Estimates for ideal, clean interfaces

[ML-estimated r2SCAN+rVV10] Fm-3m CaO(100)/P-3m1 Pr2O2S(0001): W_sep = 0.84 J/m²
[ML-estimated r2SCAN+rVV10] P63/mmc Pm(0001) on F-43m AlSb(110) (remark: this method failed a lab check: work of separation): W_sep = 1.87 J/m²
[ML-estimated r2SCAN+rVV10] P6/mmm HfB2(0001)/I4_1/a CaWO4(101) (remark: this method failed a lab check: work of separation): W_sep = 1.65 J/m²
[ML-estimated r2SCAN+rVV10] I4_1/amd Sn(100)/F-43m TiNiSn(110) (remark: this method failed a lab check: work of separation): W_sep = 2.01 J/m²
[ML-estimated r2SCAN+rVV10] Fm-3m Rb2TeCl6(111)/P-62m CaAgAs(10-10): W_sep = 0.97 J/m²
[ML-estimated r2SCAN+rVV10] Al(001) on Ti2N(111) (anti-rutile structure) (remark: this method has passed no lab check, and failed one on pairs that react): W_sep = 2.83 J/m²
[ML-estimated r2SCAN+rVV10] I4/m Hf5Te4(100) on R-3m NaHoS2(0001) (remark: this method failed a lab check: work of separation): W_sep = 0.29 J/m²
[ML-estimated r2SCAN+rVV10] Pnma BaCu2Se2(101) on P-62m CaAgAs(10-10): W_sep = 1.54 J/m²
[ML-estimated r2SCAN+rVV10] P-3m1 Sc2C(0001)/Pnma SrY2O4(100) (remark: this method failed a lab check: work of separation): W_sep = 1.1 J/m²
[ML-estimated r2SCAN+rVV10] Pnma IrSi(011)/Pm-3m TmMg(110): W_sep = 3.58 J/m²
[ML-estimated r2SCAN+rVV10] Fm-3m Al(111)/Immm CsS(010) (remark: this method failed a lab check: work of separation): W_sep = 0.84 J/m²
[ML-estimated r2SCAN+rVV10] P63/mmc Ti3SiC2(0001) on Fm-3m Cu(100): W_sep = 4.33 J/m²
[ML-estimated r2SCAN+rVV10] Fm-3m CaS(100)/P4/nmm LaOF(100): W_sep = 1.08 J/m²
[ML-estimated r2SCAN+rVV10] P-6m2 WN(10-10) on P63/mmc Mg(10-11): W_sep = 1.76 J/m²
[ML-estimated r2SCAN+rVV10] Fdd2 Y3Ge5(010) on Fm-3m NaBr(100) (remark: this method failed a lab check: work of separation): W_sep = 0.39 J/m²
[ML-estimated r2SCAN+rVV10] Pm-3m MgAg(100)/Cmce KO(110) (remark: this method failed a lab check: work of separation): W_sep = 0.76 J/m²
[ML-estimated r2SCAN+rVV10] I4/mcm Zr2Ni(110)/Pm-3m NbRh3(100): W_sep = 5.14 J/m²
[ML-estimated r2SCAN+rVV10] I4/mmm Ba2ZrO4(001)/P-4m2 AlGaAs2(100) [zincblende (110)]: W_sep = 0.83 J/m²
[ML-estimated r2SCAN+rVV10] Pm-3m Sc3InN(100)/I4/m Ta4N5(100): W_sep = 3.69 J/m²
[ML-estimated r2SCAN+rVV10] P6_3mc AlN(11-20)/Fm-3m NdN(100): W_sep = 2.42 J/m²
[ML-estimated r2SCAN+rVV10] Fm-3m ErAs(100)/P-43m Cu3TaSe4(100) (remark: this method failed a lab check: work of separation): W_sep = 0.97 J/m²
[ML-estimated r2SCAN+rVV10] Pm-3m RuAl(110)/P6/mmm NbB2(10-11): W_sep = 4.28 J/m²
[ML-estimated r2SCAN+rVV10] interface between La(111) and baddeleyite-type ZrO2(−111) (remark: this method failed a lab check: a work of adhesion's change between two substrates): W_sep = 1.54 J/m²
[ML-estimated r2SCAN+rVV10] Cu3Au(111) on LaInO3(100) (orthorhombic perovskite structure) (remark: this method failed a lab check: a work of adhesion's change between two substrates): W_sep = 1.26 J/m²
[ML-estimated r2SCAN+rVV10] P6/mmm YB2(10-10)/Pnma Ir2Si(001): W_sep = 4.85 J/m²
[ML-estimated r2SCAN+rVV10] interface between Co(0001) and YSi(111) (remark: this method has passed no lab check, and failed one on pairs that react): W_sep = 3.08 J/m²
[ML-estimated r2SCAN+rVV10] CoAl(110) on LaScO3(010) (orthorhombic perovskite structure) (remark: this method failed a lab check: a work of adhesion's change between two substrates): W_sep = 1.38 J/m²
[ML-estimated r2SCAN+rVV10] Pm-3m AuZn(110)/Fm-3m PbTe(110) (remark: this method failed a lab check: work of separation): W_sep = 1.03 J/m²
[ML-estimated r2SCAN+rVV10] Fm-3m Ag(100)/F-43m NiMnSb(111): W_sep = 2.27 J/m²
[ML-estimated r2SCAN+rVV10] P-42_1c Pd4Se(100)/I4/mcm Nb5Si3(101): W_sep = 4.57 J/m²
[ML-estimated r2SCAN+rVV10] Fd-3m SrPd2(110)/Pnma CaTiO3(001) (remark: this method failed a lab check: work of separation): W_sep = 1.34 J/m²
[ML-estimated r2SCAN+rVV10] P-6m2 TaN(11-20) on P-4m2 HgCdTe2(100) [zincblende (110)] (remark: this method failed a lab check: work of separation): W_sep = 1.76 J/m²